To the reader: each result here is what a machine-learned model estimates the named functional would give, not a calculation or measurement. Some random noise has been added.

Based on ML-predicted HSE06, the defect binding energy (pair and separate parts all uncharged, positive means bound) for the 1NN complex of one Fe atom in an interstitial position with a single Cu interstitial in In2O3 is estimated at about -0.19 eV.
For a system consisting of interstitial O at the interface between V3Ge and Si(110) (remark: an idealized interface), the ML-predicted r2SCAN bulk-to-interface transfer energy (dopant energy at the best interface site minus that in the semiconductor) is -0.5 eV.
This section concerns Pt(111) on YOF(0001) (rhombohedral oxyfluoride structure) with 6.9 atoms of B per square nanometre where the two meet (remark: this method failed a lab check: a work of adhesion's change between two substrates), whose relaxed separation work (lower of the values for leaving the impurity on the film or on the substrate) in ML-predicted r2SCAN+rVV10 is 0.6 J/m2.
The neutral-pair binding energy (positive when the pair is more stable than its separate neutral parts) that ML-predicted HSE06 assigns to Ti at an interstitial site and W at a site normally held by Si in adjacent positions in the Si lattice is about 2.4 eV.
For Ir(111)/Fe2P-type Pd2Si(11-21) with N at a coverage of 0.88 ML between film and substrate (remark: this method has passed no lab check, and failed one on pairs that react), ML-predicted r2SCAN+rVV10 gives the relaxed adhesion energy (work per area to split the interface, minimized over which surface keeps the impurity) as about 1.08 J/m².
The value we adopt for the ML-predicted HSE06 neutral-pair binding energy (positive when the pair is more stable than its separate neutral parts) of a single B interstitial captured by a vacancy left by a missing Ga atom in GaSb is 4.1 eV.
Note that the ML-predicted r2SCAN work of separation after relaxation for Au(111) on C40-type TaSi2(10-11) with Mn at 4.5 atoms per nm² where the two meet (remark: not checked against measurements) is 2.29 J/m².
Density functional theory with ML-predicted r2SCAN puts the dopant segregation energy (positive if the dopant prefers the semiconductor interior to every interface site) for the ScCu2Ga/Ge(001) heterointerface hosting the O interstitial (remark: an idealized interface) at about -2.8 eV.
For reference, the ML-predicted r2SCAN relaxed separation work for rhombohedral trifluoride-type AlF3(01-12) coated with Sn(100), with 7.3e14 Mn atoms per square centimetre at the boundary (remark: not checked against measurements) is 0.1 J/m2.
In the case of a monovacancy with one Se and two Sb substituted in its first shell in germanium (remark: all defects neutral), the total cluster binding energy from ML-predicted HSE06 is about 5.4 eV.
In ML-predicted HSE06, the binding energy (neutral pair relative to its separate neutral parts, positive if bound) associated with the N_i defect immediately neighbouring the Zr-on-Si substitution in Si is 2.07 eV.
[ML-predicted HSE06] The binding energy (separated minus paired, all defects neutral) for the V_Zn defect immediately neighbouring B at a site normally held by Zn in ZnS (F-43m) is about 3.2 eV.
For the neutral-pair binding energy (positive when the pair is more stable than its separate neutral parts) of the Cd-on-Si substitution immediately neighbouring the Nb-on-Si substitution in 4H-SiC, ML-predicted HSE06 yields 2.6 eV.
The interfacial dopant segregation energy that ML-predicted r2SCAN assigns to one W atom in an interstitial position at the boundary between SiGe(001) and a film of Yb (fcc) (remark: an idealized interface) is -2.2 eV.
Q: What is the ML-predicted HSE06 defect-defect binding energy for a substitutional Cd atom paired with B at a site normally held by Ge at nearest-neighbour distance in germanium (remark: all defects neutral)? A: 0.47 eV.
Density functional theory with ML-predicted r2SCAN puts the relaxed film-substrate work of separation for a layer of Ga(010) on a substrate of fluorite-type NiSi2(110) with Cl at 0.62 monolayer coverage sandwiched between them (remark: not checked against measurements) at 0.3 J/m2.
We report the ML-predicted r2SCAN dopant segregation energy (positive if the dopant prefers the semiconductor interior to every interface site) for the Au interstitial at the interface of CuSe2 on Si(001) (remark: an idealized interface) as -2.10 eV.
